Calculated results with some random noise added

We ran approximate HSE on Vac$_{\mathrm{C}}$–Vac$_{\mathrm{C}}$ in 3C-silicon carbide and found that its ε(0/+1) − E$_{v}$ is 2.25 eV.

When Y$_{\mathrm{Zr}}$–Al$_{\mathrm{Zr}}$ in ordered Hf$_{0.5}$Zr$_{0.5}$O$_{2}$ in Pc, #7 (an ordered alloy) is calculated with approximate HSE, the complex binding energy (positive = bound) for neutral defects is 1.38 eV.

We ran approximate HSE on Vac$_{\mathrm{Ga}}$–Ge$_{\mathrm{Ga}}$ in wurtzite gallium(III) nitride in P6$_{3}$mc, #186 and found that its complex binding energy (positive = bound) for neutral defects is 2.73 eV.

We ran approximate HSE on Zn$_{\mathrm{Sn}}$–Nb$_{\mathrm{Sn}}$ in tetragonal rutile stannic oxide and found that its complex binding energy (positive = bound) for (Nb$_{\mathrm{Sn}}$-Zn$_{\mathrm{Sn}}$)$^{+1}$ from Nb$_{\mathrm{Sn}}^{+1}$ + Zn$_{\mathrm{Sn}}^{0}$ is 0.37 eV.

When F on O's site next to Ga on Zr's site in monoclinic ZrO2 in P21/c is calculated with approximate HSE, the ε(−2/0) − E$_{v}$ is 4.78 eV.

When Ta$_{\mathrm{Hf}}$–Mg$_{\mathrm{Hf}}$ in ferroelectric orthorhombic hafnia is calculated with approximate HSE (remark: the host may rearrange around Mg_Hf(0)), the complex binding energy (positive = bound) for neutral defects is 3.68 eV.

We ran approximate HSE on Ca on Al's site next to Mg on Al's site in wurtzite AlN in P63mc and found that its ε(−2/−1) − E$_{v}$ is 1.91 eV.

We ran approximate HSE on F on O's site next to La on Al's site in alpha-Al2O3 in R-3c and found that its complex binding energy (positive = bound) for neutral defects is 0.93 eV.

We ran approximate HSE on diffusion of Ga-site Be via Ga vacancies in zinc-blende gallium(III) arsenide (4- charge state) (remark: The guest and the vacancy have formal charges of one sign, so they may repel, and be kept together only by the definition) and found that its energy barrier for three-dimensional migration is 1.86 eV.

We ran approximate r²SCAN on H migration by the interstitial mechanism in BN in F-43m (zinc-blende, charge +1) and found that its energy barrier for three-dimensional migration is 0.61 eV.

When Si on Ga's site next to a vacancy of O in beta-Ga2O3 in C2/m is calculated with approximate HSE (remark: Si_Ga–v_O(+3) has rearranged away from the named sites), the complex binding energy (positive = bound) for (Si$_{\mathrm{Ga}}$-Vac$_{\mathrm{O}}$)$^{+3}$ from Si$_{\mathrm{Ga}}^{+1}$ + Vac$_{\mathrm{O}}^{+2}$ is -0.75 eV.

We ran approximate HSE on C migration by the vacancy mechanism in Si2N2O in Cmc21 (orthorhombic, on N's site, paired with a vacancy of N, charge 0) and found that its barrier to migration in the [0 0 1] direction is 5.51 eV.